Machine-learning estimates, not calculations

m-ZrO₂, (Ta_Zr + Ba_Zr) complex; surrogate HSE06 hybrid DFT (remark: shallow levels aren't counted); E(+/−) - E_VBM: 1.43 eV
θ-Al₂O₃ [C2/m], interstitial Ni diffusion, q = +1; ML-predicted r2SCAN meta-GGA; migration barrier: 0.17 eV
diamond-cubic Ge [Fd-3m], Sn on Ge's site next to interstitial C; ML-estimated HSE06 hybrid DFT; pair binding energy (isolated defects minus complex) for Sn_Ge⁰ + Cᵢ⁺ ⇌ (Sn_Ge–Cᵢ)⁺: 0.22 eV
bixbyite In2O3 [Ia-3], Mg on In's site next to interstitial O; ML-HSE06 hybrid DFT (remark: shallow levels aren't counted); E(+/0) - E_VBM: 1.21 eV
monoclinic HfO₂, (Ta_Hf + Ag_Hf) complex; estimated HSE06 hybrid DFT (remark: shallow levels aren't counted); E(0/−) - E_VBM: 1.5 eV
2H-WSe₂ [P6₃/mmc], (V_W + In_W) complex; estimated HSE06 hybrid DFT; pair binding energy (isolated defects minus complex) for Fermi level in the middle of the gap: 0.63 eV
diamond-cubic C [Fd3̄m], interstitial Fe diffusion, q = +1; ML-predicted r2SCAN meta-GGA; migration barrier: 1.34 eV
tetragonal GeO₂, (V_O + Li_Ge) complex; ML-predicted HSE06 hybrid DFT; pair binding energy (isolated defects minus complex) for Fermi level at the valence band maximum: 0.94 eV
rocksalt TiN [Fm3̄m], F–vacancy pair moving on the Ti sublattice; ML-estimated r2SCAN meta-GGA; migration barrier: 3.59 eV
cubic Sc₂O₃, (Cd_Sc + Al_Sc) complex; ML-HSE06 hybrid DFT (remark: shallow levels aren't counted); E(0/−) - E_VBM: 1.13 eV
wurtzite BeO [P6₃mc], interstitial Ta diffusion, q = +1; estimated r2SCAN meta-GGA; migration barrier: 1.92 eV
zincblende GaAs, (Cu_Ga + Cl_As) complex; surrogate HSE06 hybrid DFT; pair binding energy (isolated defects minus complex) for Fermi level in the middle of the gap: 1.81 eV